At the ML-r²SCAN level, Cr4C2SbF2 in P63/mmc shows a B0 of 84 GPa.

According to ML-HSE06 + SOC, In0.8125Al0.125Ga0.0625As/GaSb on InAs(001) (remark: this method failed a lab check) has a valence band step from the second layer to the first layer of -0.6 eV.

According to ML-r2SCAN+rVV10, Pd(O2)F2 in P-1 has an average electron effective mass of 3 m₀.

At the ML-r2SCAN+rVV10 level, the AuGeS bilayer (remark: this method failed a lab check) shows a work of adhesion (Wad) of 0.38 J m-2.